Predictions of a model fitted to DFT:

Crystal; Space group; Theory; C11 [GPa]
Rb4Ta2S11; Pca2_1; ML-r²SCAN; 33